Estimates, from a fitted model

# ML-estimated linear thermal expansion coefficient [ppm/°C]; ML-estimated melting point [K]; ML-estimated room-temperature thermal conductivity [W/mK]; ML-estimated volume per atom [Å³]; ML-estimated Debye temperature [kelvins]
Fe$_{0.8}$Mn$_{0.2}$ 11.9 1600 27.9 12.05 439
Cs$_2$F 42.8 600 1.28 48.0 85.8
C2Ge0.5Si0.5Zr3 8.1 2700 21.8 14.97 562
Li$_2$MnGe$_{0.9}$Sn$_{0.1}$O$_4$ 11.0 1500 3.85 11.17 497
Al0.92In0.08N 4.2 2400 22.2 10.82 844
Sr(HO)$_2$ 14.1 1000 8.1 11.96 337
Zr$_2$SbAl 8.8 2000 21.2 21.3 335
CuEu$_2$AlS$_4$ 12.4 1600 1.57 22.0 276
Mg$_{0.3}$Sr$_{0.7}$PPt$_3$ 11.1 1600 11.7 17.25 212
rhombohedral LaAg$_3$S$_3$ (R-3) 14.1 1300 0.500 21.9 199
PbTi0.81V0.19O3 6.8 1400 1.54 13.02 311
LaCoO$_{2.962}$N$_{0.03}$ 11.4 2000 4.28 11.18 404
Ru$_{0.94}$Ir$_{0.06}$O$_2$ 5.9 1700 28.3 10.42 559
Fe$_{0.95}$Yb$_{0.05}$BO$_3$ 7.3 1500 12.4 9.23 634
In$_4$Sn$_3$S$_{12}$ 12.2 1100 1.25 22.7 231
cubic Ca$_{3.36}$Bi$_3$Gd$_{0.64}$ (I-43d) 16.4 1600 1.19 31.7 190